monoclinic Ag₂F₈PbRa in P2/m by ML-r²SCAN -> high-frequency relative permittivity 3.1
monoclinic F₁₃RhSn₂Sr in C2 by ML-HSE06 -> high-frequency relative permittivity 2.2
hexagonal GaMnS₇Sc₃ in P6₃ by ML-HSE06 -> high-frequency relative permittivity 6.9
monoclinic Ga₄O₅ in C2/c by ML-r²SCAN -> high-frequency relative permittivity 4.0
monoclinic BiLa₃S₆ in P2₁/m by ML-r²SCAN -> r2SCAN electronic dielectric constant 7.4
monoclinic F₃InSn in C2/m by ML-HSE06 -> high-frequency relative permittivity 4.2
ThTi2O6 in C2/c by ML-r²SCAN -> r2SCAN electronic dielectric constant 5.3
tetragonal magnesium molybdate in I4₁/a by ML-r²SCAN -> high-frequency relative permittivity 4.1
monoclinic Ac₃H₅In₂Se₁₀ in Pm by ML-r²SCAN -> r2SCAN electronic dielectric constant 5.7
Na3Ag3Sb2 in R-3m by ML-r2SCAN and r2SCAN+rVV10 -> high-frequency relative permittivity 14
trigonal Li₃NaS₄Sr₂ in P3m1 by ML-r²SCAN -> r2SCAN electronic dielectric constant 4.0
Li2FeSnO4 in Amm2 by ML-HSE06 -> high-frequency relative permittivity 3.7